Predictions of a model fitted to DFT for real and hypothetical materials (not calculations):

[ML-HSE06 hybrid DFT] calcium bismuth oxide (Ca4Bi2O9) (P6_3/m): predicted band gap = 3.2 eV
[ML-r2SCAN meta-GGA] samarium plutonium oxide (Sm3PuO7) (Cmcm): formation energy = -3.6 eV per atom
[ML-r2SCAN meta-GGA] La3Cu on amorphous Al2O3 (remark: a learned potential made the glass): unrelaxed work of separation = 3.2 J/m²
[ML-r2SCAN meta-GGA] Zr2Mn9Mo2N3 (P-3), N and Zr on each other's sites, charge: 0: energy to exchange two nearby atoms = 6.0 eV
[ML-r2SCAN meta-GGA] intermetallic YAg3In2 (P-3m1): predicted band gap = 0.0 eV
[ML-r2SCAN+rVV10 with HSE06 band edges] hexagonal ZnO(10-10)/cuprite Cu2O(111) heterostructure: valence offset (film less substrate) = -1.4 eV
[ML-r2SCAN with HSE06 band edges] ZrGe2 on α-Ga2O3(0001) (remark: this method failed a lab check): electron barrier = 0.4 eV
[ML-r2SCAN meta-GGA] BaThN2 (P63/mmc): static dielectric constant = 63